# Neural-network predictions for possibly hypothetical materials

ML-r2SCAN+rVV10 shifted to the HSE06 gap gives Nb3HCl7 in Cm a direct-transition absorption onset at α = 1 × 10⁴ cm⁻¹ of 1.35 eV.
ML-r2SCAN with HSE06 band edges gives 4H-SiC(0001) contacted by RuAl (remark: this method failed a lab check) a hole injection barrier of 1.53 eV.
ML-r2SCAN predicts that AlPt6Sn in P4/mmm has an absorption cross section per unit volume of a small sphere in water from 400 to 700 nm of 9.1 μm²/μm³.
ML-r2SCAN+rVV10 with HSE06 band edges predicts that a C_Sb center in AsGa4Sb3 in P-43m (at the chemical potential limit most favorable to the defect) (remark: further charges may be stable) has a formation energy at the VBM for charge state -1 of 2.15 eV.
ML-r2SCAN predicts that Bi3CaLi2Si6Zr in Pm has an interconnect figure of merit ρλ of 30.6 ×10⁻¹⁶ Ω m².
ML-r2SCAN gives Ba2CaO6W in P1 a crystallographic density Dx of 6.62 g cm⁻³.
ML-r2SCAN predicts that NbSnZr in P4/nmm has a percentage of solar radiation absorbed by an opaque slab of 43.9 %.
ML-r2SCAN gives O7STi2 in Ibam a birefringence Δn of 0.205.
ML-r2SCAN gives Bi2CaFe3KMnO10 in P-1 a largest local moment of 3.80 Bohr magnetons.
ML-r2SCAN gives LiMgMoNiO4 in I-4m2 a Curie–Weiss θ of -640 K.
ML-r2SCAN+U gives FeMg7O16Zr4 in P-1 (300 K) a median mean free path Λ of thermal energy carriers of 53 nm.
ML-r2SCAN+rVV10 predicts that Mn2In3HS4Cl4 in I4mm has a magnetization of 0.000 T.